{"compound": "RaZrO3", "space_group": "Pm-3m", "system": "neutral O vacancy, O-rich", "method": "ML-r²SCAN", "defect formation energy [eV]": 6.92}
{"compound": "a-La0.7P0.3O1.8 on Ge", "method": "ML-r2SCAN with hybrid band edges", "remark": "a learned potential made the glass; this method failed a lab check", "electron barrier [eV]": 3.48}
{"compound": "MgS(100)/hexagonal MoTe2(0001) stack, coincidence cell 2", "method": "ML-r2SCAN+rVV10 with HSE06 band edges", "valence offset (film less substrate) [eV]": -0.81}
{"compound": "MgTe", "space_group": "No. 194", "system": "vanadium dopant on a Mg site, growth conditions most conducive to defect formation", "method": "ML-r2SCAN+rVV10 with HSE06 band edges", "remark": "further charges may be stable", "formation energy with Fermi level in mid gap [eV]": 0.41}
{"compound": "Ba0.5Pb0.5Hf0.75Ti0.25O3/LaScO3 on KVO3(001)", "method": "an ML model of a dielectric-dependent hybrid + SOC", "remark": "this method failed a lab check", "hole barrier from the first layer into the second [eV]": 0.65}
{"compound": "MgLa2Cu2O6", "space_group": "I4/mmm", "method": "ML-HSE", "electronic permittivity": 4.90}
{"compound": "LaGaO3(11-20)", "space_group": "No. 185", "system": "from the bulk band edges", "method": "ML-HSE", "ionization energy [eV]": 6.53}
{"compound": "ordered MgTe0.75S0.25", "space_group": "No. 215", "system": "neutral Te monovacancy, tellurium-rich environment", "method": "ML-r2SCAN+rVV10", "defect formation energy [eV]": 3.95}
{"compound": "KSb", "space_group": "No. 14", "system": "Nb dopant on a Sb site", "method": "ML-r2SCAN+rVV10 with HSE06 band edges", "remark": "further charges may be stable", "transition level above valence band (+1/0) [eV]": 0.36}
{"compound": "amorphous Al53Hf28Si16La3 oxide", "method": "ML-r²SCAN", "remark": "a learned potential made the glass", "static dielectric constant": 10.9}
{"compound": "two-layer TiNbS4", "method": "ML-r2SCAN+rVV10", "remark": "this method failed a lab check", "work of separation [J/m²]": 0.349}
{"compound": "CaLaAgSeS2", "space_group": "Imm2", "method": "ML-r²SCAN", "hole mass [m_e]": 0.90}